Estimates for ideal, clean interfaces

Fd$\bar{3}$m MgCu$_2$(111) on Pmna PdP$_2$O$_6$(010) by estimated r2SCAN+rVV10 (remark: this method failed a lab check: work of separation) -> work of separation W$_{sep}$ 1.4 J/m²